Neural-network predictions for real and hypothetical materials:

We ran ML-r²SCAN on GaPd2Mg6 (Immm, orthorhombic) and found that its interband ε2 at 3 eV is 6.0. When amorphous Ge82Ti13La5 oxide is calculated with ML-r²SCAN+rVV10 (remark: a learned potential made the glass), the average cation coordination number is 4.3. We ran ML-DD-r²SCANH with spin-orbit coupling on Zn2NI (Pnma, orthorhombic) and found that its excess of the smallest direct bandgap over the fundamental bandgap at the DD-r2SCANH level is 0.00 eV. We ran ML-r²SCAN+SOC on paradamite (Zn2AsO5H) and found that its k-linear spin-splitting coefficient of the valence band is 0.000 eV Å.